NaNbBr6 (No. 12) by ML-r2SCAN with spin–orbit coupling -> energy separation of the spin-split conduction bands 0.0 meV
MnIn2F4 (No. 15) by ML-r2SCAN with spin–orbit coupling -> energy separation of the spin-split conduction bands 0.0 meV
GaNH2 (No. 156) by ML-r2SCAN with spin–orbit coupling -> energy separation of the spin-split conduction bands 0.0 meV
CsSnNbS5 (No. 2) by ML-r2SCAN with spin–orbit coupling -> energy separation of the spin-split conduction bands 0.0 meV
AgCeCl5 (No. 15) by ML-r2SCAN with spin–orbit coupling -> energy separation of the spin-split conduction bands 0.0 meV
FeTl2F4 (No. 15) by ML-r2SCAN with spin–orbit coupling -> energy separation of the spin-split conduction bands 0.0 meV
Y3BiS6 (Cmc21) by ML-r2SCAN with spin–orbit coupling -> energy separation of the spin-split conduction bands 86.6 meV
Fe4SiTeMoO14 (P-4) by ML-r2SCAN with spin–orbit coupling -> energy separation of the spin-split conduction bands 0.1 meV
Cs4Rb2Pb4Cl7F7 (No. 6) by ML-r2SCAN with spin–orbit coupling -> energy separation of the spin-split conduction bands 97.4 meV
RaAl2Si2O8 (No. 147) by ML-r2SCAN with spin–orbit coupling -> energy separation of the spin-split conduction bands 0.0 meV
C13H14Cl2Br2O2RuS (P-1) by ML-r2SCAN with spin–orbit coupling -> energy separation of the spin-split conduction bands 0.0 meV
Lu2Mo3O12 (C2/c) by ML-r2SCAN with spin–orbit coupling -> energy separation of the spin-split conduction bands 0.0 meV
LiSc5Se8 (No. 216) by ML-r2SCAN with spin–orbit coupling -> energy separation of the spin-split conduction bands 0.0 meV
C10H28Cl2P2O2S2 (No. 2) by ML-r2SCAN with spin–orbit coupling -> energy separation of the spin-split conduction bands 0.0 meV
Sr3SnCl8 (C222) by ML-r2SCAN with spin–orbit coupling -> energy separation of the spin-split conduction bands 11.0 meV
Cs2Cu2AsI7 (No. 12) by ML-r2SCAN with spin–orbit coupling -> energy separation of the spin-split conduction bands 0.0 meV
beryllium sulfide (BeS) (No. 156) by ML-r2SCAN with spin–orbit coupling -> energy separation of the spin-split conduction bands 0.0 meV
Rb2PdS2 (No. 71) by ML-r2SCAN with spin–orbit coupling -> energy separation of the spin-split conduction bands 0.0 meV
Cu2H6C8IBrN2 (No. 107) by ML-r2SCAN with spin–orbit coupling -> energy separation of the spin-split conduction bands 0.0 meV
Ba2Hf3Nb4O18 (P21/c) by ML-r2SCAN with spin–orbit coupling -> energy separation of the spin-split conduction bands 0.0 meV
BaSr3SnS5 (No. 1) by ML-r2SCAN with spin–orbit coupling -> energy separation of the spin-split conduction bands 1.5 meV
NaSbWAuI5 (No. 19) by ML-r2SCAN with spin–orbit coupling -> energy separation of the spin-split conduction bands 7.9 meV
ordered GeSe1.5S0.5 (No. 3) by ML-r2SCAN with spin–orbit coupling -> energy separation of the spin-split conduction bands 1.1 meV
Bi3ScSe6 (No. 148) by ML-r2SCAN with spin–orbit coupling -> energy separation of the spin-split conduction bands 0.0 meV
K2PbSeS (P21/m) by ML-r2SCAN with spin–orbit coupling -> energy separation of the spin-split conduction bands 0.0 meV
CdPbO3 (No. 62) by ML-r2SCAN with spin–orbit coupling -> energy separation of the spin-split conduction bands 0.0 meV
O15H17N5S2 (No. 2) by ML-r2SCAN with spin–orbit coupling -> energy separation of the spin-split conduction bands 0.0 meV
RbK2InBi2 (Ibam) by ML-r2SCAN with spin–orbit coupling -> energy separation of the spin-split conduction bands 0.0 meV
Cs2Y2O(GaO3)2 (No. 14) by ML-r2SCAN with spin–orbit coupling -> energy separation of the spin-split conduction bands 0.0 meV
ordered Re3IBr4.5Cl1.5O (No. 156) by ML-r2SCAN with spin–orbit coupling -> energy separation of the spin-split conduction bands 2.0 meV
Li10GdSc2Au3O14 (No. 74) by ML-r2SCAN with spin–orbit coupling -> energy separation of the spin-split conduction bands 0.0 meV
C7H14Cl4O3 (P-1) by ML-r2SCAN with spin–orbit coupling -> energy separation of the spin-split conduction bands 0.0 meV